Values estimated by a neural network for known or invented materials (not calculations).

ML-r²SCAN+rVV10 with HSE06 band edges run on PdSe₂(001)/KPrTe₂(10-14) junction (remark: 4f levels left out) finished: conduction offset (film less substrate) = -0.96 eV
ML-r²SCAN+rVV10 with HSE06 band edges run on CaSb₂O₆(11-20)/ε-GaSe(0001) junction finished: conduction offset (film less substrate) = -0.14 eV
ML-r²SCAN+rVV10 with HSE06 band edges run on Zr₃GeO₈(001)/BiO₂(100) junction finished: conduction offset (film less substrate) = 2.30 eV
ML-r²SCAN+rVV10 with HSE06 band edges run on KPrS₂(10-14)/Bi₂O₂Se(103) junction (remark: 4f levels left out) finished: conduction offset (film less substrate) = 1.74 eV
ML-r²SCAN+rVV10 with HSE06 band edges run on La₂O₂Se(01-11)/cubic La₂O₃(110) junction finished: conduction offset (film less substrate) = -0.20 eV
ML-r²SCAN+rVV10 with HSE06 band edges run on Pna21 CdP2(100) on P63/mmc BN(0001) finished: conduction offset (film less substrate) = -1.25 eV
ML-r²SCAN+rVV10 with HSE06 band edges run on ZnGa₂Se₄(001)/Rb₂PaF₇(11-1) junction finished: conduction offset (film less substrate) = 0.86 eV
ML-r²SCAN+rVV10 with HSE06 band edges run on F-43m CdSe(111)A on Fd-3m Ge(100) finished: conduction offset (film less substrate) = -0.71 eV
ML-r²SCAN+rVV10 with HSE06 band edges run on F-43m AlP(110) on P-4m2 Si3Ge(210) [diamond structure (310)] finished: conduction offset (film less substrate) = 0.15 eV
ML-r²SCAN+rVV10 with HSE06 band edges run on InI(010)/GdNbO₄(010) junction (remark: 4f levels left out) finished: conduction offset (film less substrate) = -0.20 eV
ML-r²SCAN+rVV10 with HSE06 band edges run on BaZnOS(011)/Zr₃GeO₈(001) junction finished: conduction offset (film less substrate) = 0.33 eV
ML-r²SCAN+rVV10 with HSE06 band edges run on Fm-3m NaH(100) on Pnma SrIn2O4(001) finished: conduction offset (film less substrate) = 2.07 eV
ML-r²SCAN+rVV10 with HSE06 band edges run on AlF₃(10-14)/P(010) junction finished: conduction offset (film less substrate) = 1.78 eV
ML-r²SCAN+rVV10 with HSE06 band edges run on Fm-3m YN(100) on Pnma SnSe(100) finished: conduction offset (film less substrate) = -0.33 eV
ML-r²SCAN+rVV10 with HSE06 band edges run on La₄O₄Se₃(110)/La₃TaO₇(001) junction finished: conduction offset (film less substrate) = -1.25 eV
ML-r²SCAN+rVV10 with HSE06 band edges run on RbDyS₂(10-14)/AlN(11-20) junction (remark: 4f levels left out) finished: conduction offset (film less substrate) = -1.96 eV